Estimates for ideal, clean interfaces

We ran estimated r²SCAN+rVV10 on a Fe$_3$Si(111) (Fm$\bar{3}$m)/CrO$_2$(101) (P4$_2$/mnm) stack and found that its interfacial work of separation is 2.8 J/m2.
When a TiC(100) (Fm$\bar{3}$m)/AlB$_2$(10$\bar{1}$1) (P6/mmm) stack is calculated with estimated r²SCAN+rVV10, the interfacial work of separation is 2.5 J/m2.
We ran estimated r²SCAN+rVV10 on an Ir(110) (Fm$\bar{3}$m)/Au(100) (Fm$\bar{3}$m) stack and found that its interfacial work of separation is 3.4 J/m2.
We ran estimated r²SCAN+rVV10 on an Ac(111) (Fm$\bar{3}$m)/ZrRh$_3$(110) (Pm$\bar{3}$m) stack and found that its interfacial work of separation is 4 J/m2.
When a CuMnAs(001) (P4/nmm)/SrS(100) (Fm$\bar{3}$m) stack is calculated with estimated r²SCAN+rVV10 (remark: this method failed a lab check: work of separation), the interfacial work of separation is 1 J/m2.
When a Sc$_2$C(0001) (P$\bar{3}$m1)/CaCO$_3$(10$\bar{1}$1) (R$\bar{3}$c) stack is calculated with estimated r²SCAN+rVV10 (remark: this method failed a lab check: work of separation), the interfacial work of separation is 1.1 J/m2.
We ran estimated r²SCAN+rVV10 on a Zr$_3$Si(110) (P4$_2$/n)/Cu(110) (Fm$\bar{3}$m) stack and found that its interfacial work of separation is 3.5 J/m2.
When an Ir(110) (Fm$\bar{3}$m)/Ca$_3$WO$_6$(010) (P2$_1$/c) stack is calculated with estimated r²SCAN+rVV10 (remark: this method failed a lab check: work of separation), the interfacial work of separation is 2 J/m2.
When a La(100) (Fm$\bar{3}$m)/NdN(100) (Fm$\bar{3}$m) stack is calculated with estimated r²SCAN+rVV10 (remark: this method failed a lab check: work of separation), the interfacial work of separation is 1.8 J/m2.
When a Zn(10$\bar{1}$0) (P6$_3$/mmc)/Si(100) (Fd$\bar{3}$m) stack is calculated with estimated r²SCAN+rVV10 (remark: this method failed a lab check: work of separation), the interfacial work of separation is 1.5 J/m2.
We ran estimated r²SCAN+rVV10 on a V(100) (Im$\bar{3}$m)/MoP(10$\bar{1}$1) (P$\bar{6}$m2) stack and found that its interfacial work of separation is 4.5 J/m2.
We ran estimated r²SCAN+rVV10 on Fm-3m Ac(110) on Fm-3m BaSe(100) (remark: this method failed a lab check: work of separation) and found that its interfacial work of separation is 0.6 J/m2.
When a Ru$_2$Si(001) (Pnma)/W(110) (Im$\bar{3}$m) stack is calculated with estimated r²SCAN+rVV10, the interfacial work of separation is 5.1 J/m2.
When a LiCl(100) (Fm$\bar{3}$m)/HoN(100) (Fm$\bar{3}$m) stack is calculated with estimated r²SCAN+rVV10, the interfacial work of separation is 0.9 J/m2.
We ran estimated r²SCAN+rVV10 on a Pr$_2$O$_2$Te(101) (I4/mmm)/SnSe(100) (Pnma) stack and found that its interfacial work of separation is 0.6 J/m2.
When a Ca(111) (Fm$\bar{3}$m)/RbLuS$_2$(0001) (R$\bar{3}$m) stack is calculated with estimated r²SCAN+rVV10 (remark: this method failed a lab check: work of separation), the interfacial work of separation is 0.2 J/m2.